Estimated by a model fitted to DFT

Within estimated r²SCAN+rVV10, NbTe₄(110) grown on Si(110) (remark: this method failed a lab check: work of separation) is found to have a work of separation of 1.22 J/m².